Crystal  Symmetry  Method  Largest phonon band gap [cm^-1]
Tb₃Si₂O₈Cl  Pnma, orthorhombic  ML-r²SCAN  200
Sb₂OSe₂  P-1, triclinic  ML-r2SCAN+rVV10  103
Sm₄Sn₃O₁₂  P1, triclinic  ML-r²SCAN  11
Nd₂Co(SeO₄)₂(TeO₃)₂  P-1, triclinic  ML-r2SCAN+U  133
SnMn₃(P₂O₇)₂  P2₁/c, monoclinic  ML-r2SCAN+U  211
Hf3Ni4Ga2  C2/m  ML-r²SCAN  8
BeZnSi₂As₄  I-4, tetragonal  ML-r²SCAN  130
ScBi₂O₄Br  P4/mmm, tetragonal  ML-r²SCAN  0
KCuC₂  P4₂/mmc, tetragonal  ML-r²SCAN  1384
YCrO₄  Cc, monoclinic  ML-r²SCAN  183
Be₃ZnSe₃S  P2₁2₁2₁, orthorhombic  ML-r2SCAN+rVV10  109
RbIF₄  Immm, orthorhombic  ML-r²SCAN  95
K5Au3O2  Pbam  ML-r2SCAN+rVV10  179
Cd2SO4  C2/c  ML-r2SCAN+U  319
NaBeP  P6₃/mmc, hexagonal  ML-r2SCAN+rVV10  109
ScIn₃S₆  P2₁/m, monoclinic  ML-r²SCAN  0